CaTi₅Al₅Pd₃ (space group P6₃/mcm) by ML-DFT (PBEsol) → Young's modulus 144 GPa
Nb₄Zr₅ (space group C2/m) by ML-r2SCAN meta-GGA → Young's modulus 74 GPa
ScTiSb (space group F4̄3m) by ML-r2SCAN meta-GGA → Young's modulus 107 GPa
Ba₄Y₂Tl₂Se₅S₅ (space group P1̄) by ML-r2SCAN+rVV10 → Young's modulus 59 GPa
Sn₆H₁₃NO₄ (space group Cmc2₁) by ML-r2SCAN+rVV10 → Young's modulus 18.5 GPa
KB4CN3 (space group Cmcm) by ML-r2SCAN meta-GGA → Young's modulus 142 GPa
HoY₃ (space group Pm3̄m) by ML-r2SCAN meta-GGA → Young's modulus 61 GPa
ScTi₂Ag₂ (space group I4/mmm) by ML-r2SCAN meta-GGA → Young's modulus 105 GPa